Estimates, from a fitted model

Columns: ML-estimated linear thermal expansivity [10⁻⁶/K]; ML-estimated compression modulus [GPa]; ML-estimated thermal conductivity [W/(m K)]; ML-estimated melting point [K]; ML-estimated formation enthalpy [eV/atom]
MgEu3Si2 = 15.8 41.9 1.69 1400 -0.59
LiYCl4 = 23.7 28.7 1.43 840 -2.45
Cd0.2Fe1.8N0.636C0.204 = 11.7 188 8.8 1400 -0.03
Dy2Pt2O7 = 6.9 217 5.9 2000 -2.24
Fe2N0.721C0.1351Al0.0238 = 16.8 180 4.53 1300 -0.08
ordered Cs1.5Na0.5SeO4 = 34.5 26.1 1.00 970 -1.64
Pb0.96Cd0.04Se = 19.6 51 1.41 1300 -0.50
B4.222C0.99Ni0.01 = 3.9 241 96 2700 -0.12
Ir0.61Os0.39 = 5.4 374 88 2900 -0.02
Cd0.04Fe1.96N0.636C0.204 = 16.5 182 5.2 1300 -0.03
Fe2Co3O12 = 13.5 40.4 4.86 740 -0.99
RhSb4 = 10.3 92 3.80 1100 -0.27
Ti3AlFN = 10.5 168 4.55 2000 -1.68
Co3B3Ru2 = 9.8 287 16.0 1600 -0.24
Bi4Ge3Cl12 (space group I-43d) = 23.3 18.3 0.59 510 -0.91
Ti3Fe4O12 = 8.6 194 5.8 1800 -2.46
InCoPtCr = 13.6 170 8.0 1500 -0.22
Ti0.9Pt0.1 (space group Cmcm) = 10.1 123 7.1 1700 -0.27
EuSnS3 = 12.7 53 1.17 1300 -1.32
KPrSi3O8 = 9.6 70 1.60 1600 -3.26
Nd1.8Gd0.2S3 = 12.6 83 1.26 1900 -2.37
KCrSe2O6 = 21.8 38.7 2.03 1100 -1.56
Sn0.5Ge0.5S = 13.5 39.6 1.09 920 -0.46
Re0.84Os0.16 = 5.7 380 43.0 3200 -0.09
Ti0.9Y0.1O1.962 = 7.9 179 2.88 1900 -3.34
Lu12Co2.5Sn2.5 (space group I4/mmm) = 11.6 67 1.02 1400 -0.44
ScHoV2O8 = 5.2 147 6.0 2000 -3.13
Cs2ZnO2 = 22.3 35.8 1.05 1000 -1.55
V2.94Cr0.06Si = 8.1 175 15.7 2200 -0.44
Co3N = 12.5 207 6.7 1300 0.03
Ba0.96Mg0.04F2 = 20.4 58 3.98 1500 -4.17
Pb0.56Cd0.44Te = 16.9 28.8 0.495 1000 -0.39